Estimated by a model fitted to DFT

Within surrogate r²SCAN+rVV10, Cmcm CaAg(001) on Fd-3m Ge(110) (remark: this method failed a lab check: work of separation) is found to have an ideal work of separation of 1.98 J m-2.

Within surrogate r²SCAN+rVV10, Nb3Pt (110) [Pm-3n]/Na (110) [Im-3m] is found to have an ideal work of separation of 1.73 J m-2.

Within surrogate r²SCAN+rVV10, NiAs (10-10) [P63/mmc]/MgTiO3 (01-12) [R-3] (remark: this method failed a lab check: work of separation) is found to have an ideal work of separation of 0.59 J m-2.

Ti2AlC (0001) [P63/mmc]/Ir (110) [Fm-3m] was studied in surrogate r²SCAN+rVV10, where its ideal work of separation equals 6.4 J m-2.